hexagonal Rh6Ag9In4Y (P-62m, no. 189)
functional: ML-DFT (r2SCAN)
ρ_0 × λ: 18.6 ×10⁻¹⁶ Ω m²

rhombohedral Sc2NSe (R-3m, no. 166)
functional: ML-DFT (r2SCAN)
ρ_0 × λ: 15.4 ×10⁻¹⁶ Ω m²

tetragonal Ag4Ti2Sr (I4/mmm, no. 139)
functional: ML-DFT (r2SCAN)
ρ_0 × λ: 21.5 ×10⁻¹⁶ Ω m²

monoclinic Nb3TiSiS4 (Pm, no. 6)
functional: ML-DFT (r2SCAN)
ρ_0 × λ: 35.6 ×10⁻¹⁶ Ω m²

CaCo2Sc6 (P4/mmm)
functional: ML-DFT (r2SCAN)
ρ_0 × λ: 30.5 ×10⁻¹⁶ Ω m²

cubic ordered Ta0.75Nb0.25Tc (Im-3m, no. 229)
functional: ML-DFT (r2SCAN)
ρ_0 × λ: 15.3 ×10⁻¹⁶ Ω m²

orthorhombic GaRh5V6 (Pmmm, no. 47)
functional: ML-DFT (r2SCAN)
ρ_0 × λ: 17.8 ×10⁻¹⁶ Ω m²

tetragonal In5MnY (P4/mmm, no. 123)
functional: ML-DFT (r2SCAN)
ρ_0 × λ: 19.6 ×10⁻¹⁶ Ω m²

tetragonal Fe5TiSb (P4/mmm, no. 123)
functional: ML-DFT (r2SCAN)
ρ_0 × λ: 16.3 ×10⁻¹⁶ Ω m²

hexagonal InZn4As3 (P-62m, no. 189)
functional: ML-DFT (r2SCAN)
ρ_0 × λ: 74 ×10⁻¹⁶ Ω m²

Mn7Nb2V8Cr14Pt (P3)
functional: ML-DFT (r2SCAN)
ρ_0 × λ: 20.5 ×10⁻¹⁶ Ω m²

orthorhombic Ga2CuTi (Cmcm, no. 63)
functional: ML-DFT (r2SCAN)
ρ_0 × λ: 16.8 ×10⁻¹⁶ Ω m²

hexagonal Al3CoMo2 (P63/mmc, no. 194)
functional: ML-DFT (r2SCAN)
ρ_0 × λ: 19.3 ×10⁻¹⁶ Ω m²

hexagonal Ni6ScU (P-6m2, no. 187)
functional: ML-DFT (r2SCAN)
ρ_0 × λ: 25.5 ×10⁻¹⁶ Ω m²

tetragonal GaPt6Ni (P4/mmm, no. 123)
functional: ML-DFT (r2SCAN)
ρ_0 × λ: 9.1 ×10⁻¹⁶ Ω m²

Mg13V5In3Ru3 (P42/mmc)
functional: ML-DFT (r2SCAN)
ρ_0 × λ: 39.8 ×10⁻¹⁶ Ω m²